Machine-learning estimates, not calculations

compound & symmetry & system & theory & result \\
\hline
ZrO2 & P21/c & aluminum migration by the interstitial mechanism, monoclinic, charge +3 & ML-predicted r2SCAN & kinetic barrier to long-range diffusion 2.22 eV \\
rutile GeO2 & - & -6 state of Ge-site Be with an adjacent Ge vacancy & ML-estimated r2SCAN & migration energy 2.25 eV \\
CdTe & F-43m & interstitial W [+6], zinc-blende & ML-r2SCAN & activation energy for migration 1.82 eV \\
BeO & P63mc & interstitial phosphorus diffusion, wurtzite, charge -1 & ML-estimated r2SCAN & long-range migration barrier 1.52 eV \\